triclinic Hf16Ga3CoAgRu3 (P1) / ML-r²SCAN / absorption cross section per particle volume (C_abs/V) for a small sphere immersed in water, 400 to 700 nm: 13.0 μm²/μm³
monoclinic NiGeTe (P21/c) / ML-r²SCAN / absorption cross section per particle volume (C_abs/V) for a small sphere immersed in water, 400 to 700 nm: 9.5 μm²/μm³
trigonal AuBi2 (P-3m1) / ML-r²SCAN+rVV10 / absorption cross section per particle volume (C_abs/V) for a small sphere immersed in water, 400 to 700 nm: 7.60 μm²/μm³
Y2Pt3Cu (P63/mmc) / ML-r²SCAN / absorption cross section per particle volume (C_abs/V) for a small sphere immersed in water, 400 to 700 nm: 13.2 μm²/μm³
monoclinic In28FeGe7Pt4 (P2/m) / ML-r²SCAN / absorption cross section per particle volume (C_abs/V) for a small sphere immersed in water, 400 to 700 nm: 9.8 μm²/μm³
Nb6IrRu5 (C2/m) / ML-r²SCAN / absorption cross section per particle volume (C_abs/V) for a small sphere immersed in water, 400 to 700 nm: 7.57 μm²/μm³
Zr3AgGa2 (P4/mmm) / ML-r²SCAN / absorption cross section per particle volume (C_abs/V) for a small sphere immersed in water, 400 to 700 nm: 16.2 μm²/μm³
monoclinic ordered ScPtIn1.5Ga0.5 (Cm) / ML-r²SCAN / absorption cross section per particle volume (C_abs/V) for a small sphere immersed in water, 400 to 700 nm: 14.7 μm²/μm³
tetragonal SrCuS2 (P4/nmm) / ML-r²SCAN / absorption cross section per particle volume (C_abs/V) for a small sphere immersed in water, 400 to 700 nm: 9.6 μm²/μm³
LaMgZr4H6Pd3 (P3m1) / ML-r²SCAN / absorption cross section per particle volume (C_abs/V) for a small sphere immersed in water, 400 to 700 nm: 18.5 μm²/μm³
orthorhombic Co2PdSb (Cmcm) / ML-r²SCAN / absorption cross section per particle volume (C_abs/V) for a small sphere immersed in water, 400 to 700 nm: 17.0 μm²/μm³
orthorhombic Hf3RhPd (Cmcm) / ML-r²SCAN / absorption cross section per particle volume (C_abs/V) for a small sphere immersed in water, 400 to 700 nm: 18.3 μm²/μm³
tetragonal Mg4Ni4GeBi2Sb3 (P-42m) / ML-r²SCAN+rVV10 / absorption cross section per particle volume (C_abs/V) for a small sphere immersed in water, 400 to 700 nm: 14.9 μm²/μm³
ZrIrRuZn (I-4m2) / ML-r²SCAN / absorption cross section per particle volume (C_abs/V) for a small sphere immersed in water, 400 to 700 nm: 11.6 μm²/μm³
Al3Ni2Zn7 (Cmmm) / ML-r²SCAN / absorption cross section per particle volume (C_abs/V) for a small sphere immersed in water, 400 to 700 nm: 10.9 μm²/μm³
cubic Mg2Pt11 (Pm-3) / ML-r²SCAN / absorption cross section per particle volume (C_abs/V) for a small sphere immersed in water, 400 to 700 nm: 14.1 μm²/μm³
cubic HfRh2Al (Fm-3m) / ML-r²SCAN / absorption cross section per particle volume (C_abs/V) for a small sphere immersed in water, 400 to 700 nm: 13.1 μm²/μm³
cubic Ti4CuRuRhAu (Fm-3m) / ML-r²SCAN / absorption cross section per particle volume (C_abs/V) for a small sphere immersed in water, 400 to 700 nm: 12.8 μm²/μm³
Mg2W5Mo (Pbam) / ML-r²SCAN / absorption cross section per particle volume (C_abs/V) for a small sphere immersed in water, 400 to 700 nm: 10.8 μm²/μm³
Ta9Al8As7N7 (F-43m) / ML-r²SCAN / absorption cross section per particle volume (C_abs/V) for a small sphere immersed in water, 400 to 700 nm: 10.9 μm²/μm³
orthorhombic VIr2Pd (Cmcm) / ML-r²SCAN / absorption cross section per particle volume (C_abs/V) for a small sphere immersed in water, 400 to 700 nm: 6.31 μm²/μm³
rhombohedral ordered IrGa0.25Al0.75 (R3) / ML-r²SCAN / absorption cross section per particle volume (C_abs/V) for a small sphere immersed in water, 400 to 700 nm: 13.9 μm²/μm³
hexagonal LaY2Mg6 (P6/mmm) / ML-r²SCAN / absorption cross section per particle volume (C_abs/V) for a small sphere immersed in water, 400 to 700 nm: 22.7 μm²/μm³
monoclinic Al8P3 (C2/m) / ML-r²SCAN+rVV10 / absorption cross section per particle volume (C_abs/V) for a small sphere immersed in water, 400 to 700 nm: 8.28 μm²/μm³
trigonal Y2Ti3ZnAg24Sn9 (P3m1) / ML-r²SCAN / absorption cross section per particle volume (C_abs/V) for a small sphere immersed in water, 400 to 700 nm: 15.3 μm²/μm³
orthorhombic Y12InSn3C2 (Pmma) / ML-r²SCAN / absorption cross section per particle volume (C_abs/V) for a small sphere immersed in water, 400 to 700 nm: 16.3 μm²/μm³
orthorhombic Mg8ZnAg2Pt4Rh3 (Amm2) / ML-r²SCAN / absorption cross section per particle volume (C_abs/V) for a small sphere immersed in water, 400 to 700 nm: 21.9 μm²/μm³
Mg2Ir8P (Amm2) / ML-r²SCAN / absorption cross section per particle volume (C_abs/V) for a small sphere immersed in water, 400 to 700 nm: 11.2 μm²/μm³
tetragonal ordered Hf0.8Ti0.2Pt (I4/m) / ML-r²SCAN / absorption cross section per particle volume (C_abs/V) for a small sphere immersed in water, 400 to 700 nm: 18.0 μm²/μm³
cubic BaIr4P12 (Im-3) / ML-r²SCAN / absorption cross section per particle volume (C_abs/V) for a small sphere immersed in water, 400 to 700 nm: 3.95 μm²/μm³
cubic HfPdAgIn (F-43m) / ML-r²SCAN / absorption cross section per particle volume (C_abs/V) for a small sphere immersed in water, 400 to 700 nm: 16.6 μm²/μm³
RhSb2Te (R-3m) / ML-r²SCAN+rVV10 / absorption cross section per particle volume (C_abs/V) for a small sphere immersed in water, 400 to 700 nm: 12.1 μm²/μm³